## Al$_4$W$_2$Hf (space group I4/mmm, tetragonal), (101) surface
an ML model of the study of adsorption in HSE06 (starting from r2SCAN+rVV10's structures) results
adsorption energy of CO by HSE06: -2.1 eV

## ZnSb$_4$Te$_7$ (space group P$\bar{3}$m1, trigonal), (10$\bar{1}$3) surface
ML-RPBE results
adsorption energy of OOH by RPBE: 4.0 eV

## V$_2$AsO$_6$ (space group Pc, monoclinic), (101) surface
an ML model of the study of adsorption in HSE06+D4 (starting from r2SCAN's structures) results
adsorption energy of NH3 by HSE06+D4: -1.4 eV

## AlTaSc$_2$C$_2$ (space group P6$_3$/mmc, hexagonal), (0001) surface
ML-RPBE results
adsorption energy of Cl by RPBE: -3.0 eV

## BaZn4Sn3 (space group P4/mmm), (112) surface
ML-RPBE results
adsorption energy of H by RPBE: 0.1 eV

## PdSbSe (space group P2$_1$3, cubic), (100) surface
ML-BEEF-vdW, on RPBE's structures results
adsorption energy of N by BEEF-vdW: 2.0 eV

## Ca6Zn4GeP8 (space group I-42d), (110) surface
ML-RPBE results
adsorption energy of OH by RPBE: -0.7 eV

## ordered HfZr$_{0.6}$Ti$_{0.4}$NO (space group R3m, rhombohedral), (10$\bar{1}$4) surface
an ML model of the study of adsorption in HSE06 (starting from r2SCAN+rVV10's structures) results
adsorption energy of CO by HSE06: -2.4 eV